Estimates, from a fitted model

Columns: ML-estimated band gap [eV]; ML-estimated shear modulus [GPa]; ML-estimated thermal conductivity [W/mK]; ML-estimated energy of formation [eV/atom]; ML-estimated linear thermal expansion coefficient [10⁻⁶/K]
La$_{2.4}$Nd$_{0.6}$CuGeSe$_7$: 1.83, 28.4, 0.68, -1.57, 11.5
Mg$_3$Li$_2$Te$_4$: 2.94, 13.8, 2.26, -1.05, 14.1
Cu$_{0.05}$Li$_{0.45}$GePb$_{1.75}$S$_4$: 1.88, 16.5, 0.66, -0.58, 14.9
I$_2$O (P$\bar{3}$m1, #164): 1.29, 10.1, 1.46, -0.14, 31.9
EuCd$_{1.88}$Be$_{0.12}$Sb$_2$: 0.48, 20.9, 1.74, -0.56, 14.9
Ag$_{1.99}$Se$_{0.1}$Te$_{0.9}$: 0.21, 13.3, 0.250, -0.11, 20.1
Sn$_{0.17}$Ti$_{0.83}$S$_2$: 0.65, 28.5, 2.53, -1.27, 15.8
Br$_6$Pb$_4$S: 2.76, 9.8, 0.378, -0.88, 28.5
CsK$_2$SiF$_7$: 9.28, 13.1, 0.83, -3.35, 29.5
Sr2PN3 (Cmc21): 3.38, 52, 3.43, -1.21, 10.4
Zn$_2$SbAs$_3$ (P6$_3$mc, #186): 0.80, 30.0, 2.78, -0.19, 9.1
Sc$_{0.69}$Ga$_{0.31}$N (P6$_3$mc, #186): 2.63, 101, 7.7, -1.60, 7.7
CaGe$_2$S$_5$: 2.79, 19.4, 1.67, -0.92, 13.1
HoAl(SO$_3$)$_3$: 6.04, 26.8, 2.33, -2.22, 14.6
Ag$_2$S$_4$W: 2.11, 9.4, 1.41, -0.35, 15.8
CrAs$_2$H$_{12}$N$_2$O$_{7.36}$K$_{0.64}$F$_2$: 3.24, 13.7, 1.15, -1.13, 22.9
CoPdRu$_2$O$_6$: 0.48, 65, 6.0, -1.10, 8.3
Mo$_{0.69}$W$_{0.31}$S$_{1.7}$Se$_{0.3}$: 1.88, 40.1, 37.6, -0.93, 7.8
BaYSi4As4.9N2.1: 1.55, 41.6, 2.31, -0.69, 7.2
Ba$_2$YGa$_{0.95}$In$_{0.05}$Te$_5$: 1.11, 16.6, 0.67, -1.47, 14.1
Ba$_{2.55}$Ca$_{0.45}$AlP$_3$: 1.30, 25.2, 0.93, -1.20, 13.2
Ag2CdS4Si: 2.72, 17.5, 0.56, -0.57, 6.7
BaSc$_3$AgSe$_6$: 1.42, 28.9, 1.21, -1.74, 12.8
TlFePS$_4$: 1.81, 14.0, 1.30, -0.51, 15.1